Within ML-r2SCAN, largely disordered PtTi on amorphous HfSiO4 (remark: a learned potential made the glass) is found to have a unrelaxed work of separation of 2.80 J/m².
Within ML-r2SCAN, a largely disordered Al electrode on a-ZrO2 (remark: a learned potential made the glass) is found to have a unrelaxed work of separation of 2.26 J/m².
an AlNb electrode on a-ZrO2 was studied in ML-r2SCAN (remark: a learned potential made the glass), where its unrelaxed work of separation equals 2.30 J/m².
a TiMg electrode on a-Al2O3 was studied in ML-r2SCAN (remark: a learned potential made the glass), where its unrelaxed work of separation equals 1.97 J/m².
a crystalline Pt3Mo electrode on a-ZrO2, interfacial oxygen 4.5 nm⁻² was studied in ML-r2SCAN (remark: a learned potential made the glass), where its unrelaxed work of separation equals 2.80 J/m².
Within ML-r2SCAN, GaNb on amorphous Al2O3 (remark: a learned potential made the glass) is found to have a unrelaxed work of separation of 0.88 J/m².
Within ML-r2SCAN, crystalline Nb3ZrN4 on amorphous HfO2 with 7 O/nm² between them (remark: a learned potential made the glass) is found to have a unrelaxed work of separation of 4.29 J/m².
Within ML-r2SCAN, a crystalline V3Ir electrode on a-ZrO2, interfacial oxygen 2 nm⁻² (remark: a learned potential made the glass) is found to have a unrelaxed work of separation of 3.89 J/m².
a Ca3Ni electrode on a-SiO2 was studied in ML-r2SCAN (remark: a learned potential made the glass), where its unrelaxed work of separation equals 2.64 J/m².
Within ML-r2SCAN, an Au3Ta electrode on a-SiO2 (remark: a learned potential made the glass) is found to have a unrelaxed work of separation of 0.12 J/m².
a BiRe electrode on a-Al2O3 was studied in ML-r2SCAN (remark: a learned potential made the glass), where its unrelaxed work of separation equals 0.15 J/m².
Within ML-r2SCAN, crystalline NiPt on amorphous HfO2 (remark: a learned potential made the glass) is found to have a unrelaxed work of separation of 1.42 J/m².